# Predictions of a model fitted to DFT for known or invented materials

When glassy H0.38C0.37Ca0.25 (2.002 g/cc) is calculated with ML-r²SCAN+rVV10 (remark: a learned potential made the glass), the formation energy is -0.35 eV/atom.
We ran ML-r²SCAN+rVV10 on Te16H15F3O4 (P-1) and found that its mean electron mass is 0.79 electron masses.
We ran ML-HSE06 with spin–orbit coupling on the interface of GaAs with Al0.25Ga0.75As on InAs(110) (remark: this method failed a lab check) and found that its electron barrier from the first layer into the second is 0.23 eV.
We ran ML-HSE06 on a learned potential's paths on O hopping between interstitial positions in BaCaO2 (Cmcm, orthorhombic) (ion charge: -2, path: the easiest) and found that its migration barrier is 0.80 eV.
When the interface of In0.75Ga0.25As0.4375P0.5625 with GaP0.375Sb0.625 on GaSb(110) is calculated with ML-HSE06 with spin–orbit coupling (remark: this method failed a lab check), the hole barrier from the first layer into the second is -0.50 eV.
We ran ML-r²SCAN on IrLa on amorphous ZrO2 with 4.5 O/nm² between them (remark: a learned potential made the glass; this method failed a lab check) and found that its effective work function is 3.59 eV.
When a neutral S vacancy in Ba2Y2S5 (C2/m) (S-rich) is calculated with ML-r²SCAN, the defect formation energy is 4.54 eV.
When Hf2Hg4SiSn (P21, monoclinic) is calculated with ML-r²SCAN, the shear modulus is 32.9 GPa.
We ran ML-HSE06 on a (102) slab of Be2SSe (I-42d, tetragonal) (from the bulk band edges) and found that its ionization potential is 6.76 eV.
When a (100) slab of Al4Au5Ga6Tb5 (Im-3, cubic) is calculated with ML-r²SCAN, the work function is 4.02 eV.
When bilayer InTaTe3 is calculated with ML-r²SCAN+rVV10 (remark: this method failed a lab check), the work of separation is 0.324 J/m².
When C5H5Br2N3 (Pbcn, orthorhombic) is calculated with ML-r²SCAN+rVV10, the bulk modulus is 13.5 GPa.
We ran an ML model of a learned potential on glassy Se0.48S0.37As0.15 and found that its density is 3.37 g/cm³.
We ran ML-r²SCAN+rVV10 with HSE06 band edges on a hexagonal ScAl3C3(0001)/cubic GeTe(110) junction, fit 2 and found that its valence offset (film less substrate) is -0.13 eV.
We ran ML-r²SCAN+rVV10 with HSE06 band edges on a rhombohedral InSe(0001)/cubic CsHgF3(110) junction and found that its valence offset (film less substrate) is 1.32 eV.
We ran ML-r²SCAN with HSE06 band edges on the V(Ca) defect in CaHN (Pnma, orthorhombic) (in the growth that favours it most) (remark: further charges may be stable) and found that its formation energy with Fermi level in mid gap is 2.11 eV.
When a (120) slab of O3SnSr (P212121, orthorhombic) (from the bulk band edges) is calculated with ML-HSE06, the ionization potential is 7.04 eV.
We ran ML-r²SCAN with HSE06's shift on glassy Ag0.57Sb0.43 (remark: a learned potential made the glass; this method failed a lab check) and found that its estimated Tauc gap is 0.89 eV.
We ran ML-r²SCAN on a (001) slab of O5SSc2Sr3 (P4/mmm, tetragonal) and found that its ionization potential is 5.82 eV.
We ran ML-r²SCAN on BiF3 (R-3c, rhombohedral) and found that its static permittivity is 23.8.
We ran ML-HSE06 with spin–orbit coupling on the interface of Al0.375Ga0.625As with Al0.6875Ga0.3125As on GaP(001) (remark: this method failed a lab check) and found that its hole barrier from the first layer into the second is 0.20 eV.
We ran ML-r²SCAN with HSE06 band edges on YAu on 4H-SiC(000-1) (remark: this method failed a lab check) and found that its electron barrier is 1.79 eV.
We ran ML-r²SCAN+rVV10 on the Mg(0001)/AlF3(10−10) interface (remark: this method failed a lab check) and found that its work of separation is 0.42 J/m².
We ran ML-r²SCAN+rVV10 on glassy tantalum aluminum oxynitride (Ta0.51Al0.49O1.223N0.524) (remark: a learned potential made the glass) and found that its Young's modulus is 146 GPa.